Approximate values from a learned model (not calculations)

antifluorite Mg2C, substitutional Sn on the C site by ML-r2SCAN with HSE06 band edges (remark: further charges may be stable) => (0/-) thermodynamic transition level below the conduction band edge 0.01 eV
Cs2SrPbF6 (space group Fm-3m), Pb on the F site by ML-r2SCAN with HSE06 band edges (remark: further charges may be stable) => (0/-) thermodynamic transition level below the conduction band edge 2.58 eV